{"compound": "Fe4Cu3Ni2Ir6Pt3Au6", "space_group": "P21/m", "method": "ML-DFT (r2SCAN)", "absorptive part of the interband relative permittivity at 1.25 eV": 46}
{"compound": "Sr2GaSbGe", "space_group": "P21/m, no. 11", "method": "ML-r2SCAN+rVV10", "width of the hyperbolic region [eV]": 0.00}